amorphous Hf52La27Al13Mg8 oxynitride with 31% N / ML-r²SCAN+rVV10 (remark: a learned potential made the glass) / formation energy per atom -3.0 eV per atom
amorphous Si–B–O–N (33.32 at.% Si, 0.68 at.% B, 62.7 at.% O and 3.3 at.% N) / ML-r²SCAN+rVV10 (remark: a learned potential made the glass) / formation energy per atom -2.8 eV per atom
amorphous Ta22.5Hf7.1O70.4 / ML-r²SCAN+rVV10 (remark: a learned potential made the glass) / formation energy per atom -3.2 eV per atom
melt-quenched amorphous Si<sub>0.29</sub>Sb<sub>0.34</sub>S<sub>0.37</sub> / ML-r²SCAN+rVV10 (remark: a learned potential made the glass) / formation energy per atom -0.3 eV per atom
amorphous Si–B–O–N (32.7 at.% Si, 3.6 at.% B, 49 at.% O and 14.6 at.% N) / ML-r²SCAN+rVV10 (remark: a learned potential made the glass) / formation energy per atom -2.4 eV per atom
amorphous B51Mg28Si21 oxynitride with 20% N / ML-r²SCAN+rVV10 (remark: a learned potential made the glass) / formation energy per atom -2.4 eV per atom
amorphous Si24.7Ta5.2Na2.4Ca2.1O65.6 / ML-r²SCAN+rVV10 (remark: a learned potential made the glass) / formation energy per atom -3.0 eV per atom
amorphous Ta18.2Bi13Ti1.3O67.5 / ML-r²SCAN+rVV10 (remark: a learned potential made the glass) / formation energy per atom -2.5 eV per atom
amorphous Hf–Al–O–N (25.1 at.% Hf, 16.7 at.% Al, 23.8 at.% O and 34.3 at.% N) / ML-r²SCAN+rVV10 (remark: a learned potential made the glass) / formation energy per atom -2.3 eV per atom
amorphous Hf–Al–O–N (23.6 at.% Hf, 12.7 at.% Al, 58.6 at.% O and 5.1 at.% N) / ML-r²SCAN+rVV10 (remark: a learned potential made the glass) / formation energy per atom -3.4 eV per atom
amorphous GeAsTeSe (atomic ratio Ge:As:Te:Se = 23:12:13:52) / ML-r²SCAN+rVV10 (remark: a learned potential made the glass) / formation energy per atom -0.1 eV per atom
AlWCo glass (atomic ratio Al:W:Co = 80:14:6) / ML-DFT (r2SCAN) (remark: a learned potential made the glass) / formation energy per atom 0.0 eV per atom
amorphous ZrC (atomic ratio Zr:C = 38:62, 2.569 g/cc) / ML-r²SCAN+rVV10 (remark: a learned potential made the glass) / formation energy per atom -0.2 eV per atom
CoTaB glass (atomic ratio Co:Ta:B = 49:28:23) / ML-DFT (r2SCAN) (remark: a learned potential made the glass) / formation energy per atom -0.1 eV per atom
amorphous Si19Hf14.3O66.7 / ML-r²SCAN+rVV10 (remark: a learned potential made the glass) / formation energy per atom -3.2 eV per atom
amorphous Ta20.6Ti7.8Zr1.5O70.1 / ML-r²SCAN+rVV10 (remark: a learned potential made the glass) / formation energy per atom -3.1 eV per atom